Neural-network predictions for materials that may not exist (not calculations):

Compound  Method  Remark  Modulus of elasticity in tension [GPa]
Ca-C-N glass (29 at.% C and 7 at.% N, balance Ca, 3.109 g/cm3)  ML-r2SCAN+rVV10  a learned potential made the glass  77